Estimates, from a fitted model

ML-estimated Young's modulus [gigapascals]
Cu$_{0.38}$Ni$_{0.62}$ 187
Hf$_{0.2}$Ti$_{6.8}$Nb$_3$C$_7$N$_3$ 478
Fe1 Ni1 Ta1 262
Na2H5F7 22.0
Si2P2S 79
BaSm2Al2O7 239
Fe1 K1 Mo2 O8 (P$\bar{3}$, #147) 45.8
Ge23 Ni4 (Pm$\bar{3}$n, #223) 116
Ti$_{0.03}$V$_{0.97}$C 447
Ca3 Cr1 Cu3 O10 V1 126
Ge1 Ni1 Yb1 112
RbDyF4 57
SrFe$_2$P$_{0.93}$As$_{1.07}$ 120
Pt1 Sb1 Sr1 78
AgAlFe2 128
Al2 Ba1 Dy2 O7 233
As1 O4 Sc1 196
Ge2 O7 Sc2 (C2/m, #12) 179
Mo0.99Mn0.01 321
Ti$_{0.8}$In$_{0.2}$ 132
Ti$_{0.96}$Mo$_{0.04}$C 462
Ti0.86Ta0.14 112
Cl3Li6N 60
Zr2CoB2 323